ML estimates for real and hypothetical materials (not first-principles results):

[ML-r²SCAN+rVV10] R-3m KYS2(10-14) on Ibam SiS2(100) (remark: this method failed a lab check): separation work = 0.23 J m-2